Q: What does ML-r²SCAN with hybrid band edges give for a Ti0.6Sr0.4O1.6 gate dielectric on 1L-MoTe2 (remark: a learned potential made the glass; this method failed a lab check)?
A: The conduction band offset of the insulator with respect to the semiconductor is 1.95 eV.

Task: estimate the ML-r²SCAN with hybrid band edges result for an Y0.7Hf0.3O1.65 gate dielectric on GaN (remark: a learned potential made the glass; this method failed a lab check).
Answer: conduction band offset of the insulator with respect to the semiconductor 1.56 eV